Note: every value here is a machine-learned estimate of the named method's result; none was calculated or measured. Some random noise has been added.

The relaxed work of separation (impurity left on the energetically preferred surface) for Al3Sc(111) on VSi-ended V3Si(001) (A15 structure) with Mg at a coverage of 0.45 ML between them (remark: not checked against measurements), according to ML-r2SCAN, is about 1.4 J/m².
Applied to the Ni(111)/HfSiO4(100) (zircon structure) boundary decorated with N at 0.40 monolayer coverage (remark: this method failed a lab check: a work of adhesion's change between two substrates), ML-r2SCAN+rVV10 gives the relaxed work of separation as 0.86 J/m2.
Checked the ML-HSE06 binding energy (separated minus paired, all defects neutral) for one Mg atom in place of a host In atom in the first coordination shell of Pt at an interstitial site in zinc-blende InP and got 1.61 eV.
At the ML-r2SCAN+rVV10 level, the work of separation (relaxed separated slabs minus the joined interface, per unit area, with the impurity on its preferred side) for an overlayer of Tl(0001) on B-ended TaB2(0001) (aluminium diboride structure) with N impurities at 5.4e14 cm⁻² at the buried interface (remark: this method has passed no lab check, and failed one on pairs that react) is 1.43 J/m2.
ML-r2SCAN | the VNi2Ga (relaxed from COD 1522462)/SiGe(110) interface with a single Fe interstitial (remark: an idealized interface) | energy of segregation (dopant at the optimal interface site minus dopant in the semiconductor) | -1.5 eV
Using ML-r2SCAN, we find that the segregation energy (final minus initial energy as the dopant leaves the semiconductor interior for the best interface site) for an extra F atom between lattice sites at the junction of PdGe (MnP type) and Ge(001) (remark: an idealized interface) is -1.17 eV.
Estimated defect binding energy (pair and separate parts all uncharged, positive means bound) for N at an interstitial site paired with As on the Si sublattice at nearest-neighbour distance in SiGe, ordered as zinc blende (the real alloy is random) (ML-HSE06): 0.9 eV.
Applied to a vacancy left by a missing Hf atom next to the Mo_Hf substitutional defect in HfSiO4 (remark: all defects neutral), ML-HSE06 gives the pairwise binding energy as about 3.69 eV.
We report the ML-r2SCAN dopant segregation energy for an interstitial Mn atom at the interface of Si(001) with an overlayer of Cu2As (remark: an idealized interface) as -0.9 eV.
In the ML-HSE06 description of substitutional Pt on the Si site and Cd substituting for Si on neighbouring sites in SiGe, ordered as zinc blende (the real alloy is random), the neutral complex binding energy is 0.3 eV.
The ML-r2SCAN prediction for the work of separation (relaxed separated slabs minus the joined interface, per unit area, with the impurity on its preferred side) of LaAlO3(10-10) (rhombohedral perovskite structure) coated with Mo(110), with 13.6 H atoms per square nanometre at the boundary (remark: not checked against measurements) is about 0.59 J/m2.
What does ML-r2SCAN give for the interfacial segregation energy (energy at the preferred interface site, taking the semiconductor interior as zero) of the TaN (rock salt)/Si(111) interface with the Zr_i defect (remark: an idealized interface)? -2.25 eV.
As for the Sn(100)/lithiophosphate-type Li3PO4(110) boundary decorated with Cl impurities at 1.2e15 cm⁻² (remark: this method failed a lab check: a work of adhesion's change between two substrates), the relaxed work of separation (impurity left on the energetically preferred surface) with ML-r2SCAN+rVV10 comes out at 0.3 J/m2.
The ML-r2SCAN result for the dopant segregation energy (positive if the dopant prefers the semiconductor interior to every interface site) of an interstitial Au atom at the SiGe(110) face beneath a layer of Li (bcc) (remark: an idealized interface) is -3.10 eV.
